Learned estimates of DFT results (not calculations):

Zr15Si4Sb9As8 [R-3], (12-32) surface by ML-r²SCAN -> E_vac − E_F 4.32 eV
trigonal Rb3LiZn2F9 [P-3m1] by ML-r²SCAN -> shear modulus of elasticity 32.4 GPa
ZrMgSi [Pnma] by ML-r²SCAN -> Drude plasma energy ħΩ_p 2.23 eV
a-Mg0.72Al0.19Sr0.09Ox by an ML model of a learned potential -> ρ 3.14 g cm⁻³
amorphous tungsten-tantalum alloy (70 at.% W and 30 at.% Ta) by ML-r²SCAN (remark: a learned potential made the glass) -> ρ 16.58 g cm⁻³
Ba2SeTe [R-3m], F on Te's site by ML-HSE (remark: further charges may be stable) -> ε(+/0) − E_v 2.47 eV
monoclinic PbSnGe2Se4 [Pm] by ML-r2SCAN and r2SCAN+rVV10 -> static dielectric constant κ 29.3
rhombohedral HgGa4As4Se(01-18) slab [R3m], from the bulk band edges by ML-HSE -> valence band maximum below the vacuum level 5.34 eV
cubic potassium bromide (100)/tetragonal tribarium silicate (001) interface by ML-r2SCAN+rVV10 with HSE06 band edges -> valence band discontinuity ΔE_v (positive if higher in KBr) -2.64 eV
tetragonal CdBeTe2 [I-42d], temperature: 300 by ML-r2SCAN+rVV10 -> mean κ_lat at 300 K with no phonon–isotope scattering (r2SCAN phonon BTE) 6.9 W/mK
Y2Ga3Ag10Sn2Ru [Amm2] by ML-r²SCAN -> bulk modulus B 96 GPa
crystalline MgN on amorphous SiO2 by ML-r²SCAN (remark: a learned potential made the glass) -> unrelaxed W_ad 1.87 J m-2